Output of a DFT surrogate for materials that may not exist (not simulated directly):

formula & symmetry & case & functional & remark & IP [eV] \\
\hline
(110)-oriented NiMnO2F2 surface & #13 & from the bulk band edges & ML-r2SCAN+U & - & 7.89 \\
(10-11)-oriented GeSi5C6 surface & #156 & from the bulk band edges & ML-r²SCAN & - & 5.70 \\
Fe2Rh2O5 & P-1 & (10-2) surface, from the bulk band edges & ML-HSE & - & 5.17 \\
(101)-oriented Zr2Pt2AlBi surface & #122 & from the bulk band edges & ML-r²SCAN & - & 4.30 \\
Nd2Cd2O5 & Pnma & (001) surface, from the bulk band edges & ML-r²SCAN & 4f levels left out & 4.84 \\
RbSiTe2 & I-42m & (102) surface, from the bulk band edges & ML-r2SCAN+rVV10 & - & 4.60 \\
(001)-oriented K2Li19CrSb3As5 surface & #15 & from the bulk band edges & ML-HSE & - & 2.44 \\
(100)-oriented GaMo4Te4S4 surface & #216 & from the bulk band edges & ML-HSE & - & 5.46 \\